Calculated results with some random noise added

Crystal  Symmetry  Case  Method  Remark  Result
4H-SiC  P6₃mc, hexagonal  oxygen–sulfur complex (O_C–S_C)  approximate hybrid DFT (HSE06)  O_C–S_C(+4) may not be converged  (4+/2+) defect level below the bottom of the conduction band 2.47 eV
A-type La₂O₃  -  aluminum–germanium complex (Al_La–Ge_La)  approximate hybrid DFT (HSE06)  -  (1-/3-) defect level below the bottom of the conduction band 1.33 eV
Si  -  gold–carbon complex (Au_Si–Cᵢ)  approximate hybrid DFT (HSE06)  Au_Si–C_i(-1) can rearrange into a lower defect; Au_Si–C_i can rearrange into a lower defect  (1-/2-) defect level below the bottom of the conduction band -0.04 eV